Estimates, from a fitted model

Columns: ML-estimated bulk modulus K [GPa]; ML-estimated volume per atom V₀ [Å³]; ML-estimated heat of formation [eV/atom]; ML-estimated thermal conductivity [W m⁻¹ K⁻¹]
CrGeSe$_{3}$: 41 22.2 -0.54 2.8
hexagonal PH$_{4}$As$_{4}$O$_{6}$Cl (P6/mmm, #191): 21 14.55 -1.03 1.6
Na$_{2}$SrLu$_{2}$V$_{2}$O$_{10}$: 90 13.73 -2.99 2.2
NbNiCoMn: 170 13.22 -0.20 22